# Values estimated by a neural network for possibly hypothetical materials

ML-HSE predicts that a Zn dopant on a Cu site (ZnCu) in AgCu2PS4 (space group #31) (remark: further charges may be stable) has a (0/+) defect level above the top of the valence band of 2.1 eV.
ML-DD-RSH-CAM predicts that a Nb dopant on a Te site (NbTe) in TeO2 (space group #92) (remark: further charges may be stable) has a (0/+) defect level above the top of the valence band of 3.2 eV.
ML-DD-RSH-CAM predicts that Si on Fe's site in Ca2Fe2SnO7 (space group I-43m) (remark: further charges may be stable) has a (0/+) defect level above the top of the valence band of 5.1 eV.
ML-HSE predicts that a Ti dopant on an In site (TiIn) in ordered In0.5Ga0.5P (space group #160) (remark: further charges may be stable) has a (0/+) defect level above the top of the valence band of 0.5 eV.
ML-r2SCAN with HSE06 band edges gives a Sn dopant on an In site (SnIn) in ordered In1.5Ga0.5O3 (space group #148) (remark: further charges may be stable) a (0/+) defect level above the top of the valence band of 2.9 eV.
ML-r2SCAN+rVV10 with HSE06 band edges predicts that a vacant K site (VK) in KDySe2 (space group #166) (remark: further charges may be stable; 4f levels left out) has a (0/+) defect level above the top of the valence band of 0.1 eV.
ML-DD-RSH-CAM gives an In antisite on the Mg site (InMg) in InMgAlSe4 (space group #74) (remark: further charges may be stable) a (0/+) defect level above the top of the valence band of 1.7 eV.
ML-HSE predicts that a Th dopant on a Ga site (ThGa) in AgGaTe2 (space group #122) (remark: further charges may be stable) has a (0/+) defect level above the top of the valence band of 1.1 eV.
ML-HSE gives a Cu dopant on a K site (CuK) in K2SrO2 (space group #164) (remark: further charges may be stable) a (0/+) defect level above the top of the valence band of 1.2 eV.
ML-HSE predicts that H in an interstitial position (H(i)) in HfSe3 (space group #11) (remark: further charges may be stable) has a (0/+) defect level above the top of the valence band of 0.7 eV.
ML-r2SCAN+rVV10 with HSE06 band edges predicts that Ge on Si's site in LiAlSiTe4 (space group Pm) (remark: further charges may be stable) has a (0/+) defect level above the top of the valence band of 0.0 eV.
ML-HSE gives P on S's site in BaS3 (space group P-421m) (remark: further charges may be stable) a (0/+) defect level above the top of the valence band of 0.5 eV.
ML-HSE gives a Ba dopant on a Cs site (BaCs) in Cs2LiAl3F12 (space group #166) (remark: further charges may be stable) a (0/+) defect level above the top of the valence band of 8.3 eV.
ML-r2SCAN with HSE06 band edges gives a Ni dopant on a Zn site (NiZn) in Zn3BeSe4 (space group #215) (remark: further charges may be stable) a (0/+) defect level above the top of the valence band of 0.2 eV.
ML-HSE predicts that a vacant S site (VS) in CaCuSF (space group #129) (remark: further charges may be stable) has a (0/+) defect level above the top of the valence band of 0.5 eV.
ML-r2SCAN with HSE06 band edges predicts that a Sn dopant on an In site (SnIn) in In6TeS12 (space group #148) (remark: further charges may be stable) has a (0/+) defect level above the top of the valence band of 1.3 eV.
ML-DD-RSH-CAM predicts that a Mg dopant on a La site (MgLa) in LaScO3 (space group #73) (remark: further charges may be stable) has a (0/+) defect level above the top of the valence band of 1.8 eV.
ML-HSE predicts that a F dopant on an O site (FO) in Zn2GaO2N (space group #36) (remark: further charges may be stable) has a (0/+) defect level above the top of the valence band of 2.6 eV.
ML-r2SCAN with HSE06 band edges predicts that interstitial Li in Mg2Ge (space group Fm-3m) (remark: further charges may be stable) has a (0/+) defect level above the top of the valence band of 0.5 eV.
ML-HSE gives the O self-interstitial (O(i)) in C10H16O4 (space group #123) (remark: further charges may be stable) a (0/+) defect level above the top of the valence band of 0.5 eV.
ML-r2SCAN with HSE06 band edges gives a Mo dopant on a vanadium site (Mo(V)) in Ca2BiVO6 (space group #36) (remark: further charges may be stable) a (0/+) defect level above the top of the valence band of 2.9 eV.
ML-r2SCAN with HSE06 band edges gives an Al dopant on a Mg site (AlMg) in MgCrO4 (space group #63) (remark: further charges may be stable) a (0/+) defect level above the top of the valence band of 2.7 eV.
ML-r2SCAN with HSE06 band edges predicts that a vacant F site (VF) in Na5Nd4Ge4O16F (space group #82) (remark: further charges may be stable; 4f levels left out) has a (0/+) defect level above the top of the valence band of 4.7 eV.
ML-HSE gives the Ga self-interstitial (Ga(i)) in ordered In0.5Ga0.5As (space group #115) (remark: further charges may be stable) a (0/+) defect level above the top of the valence band of 0.7 eV.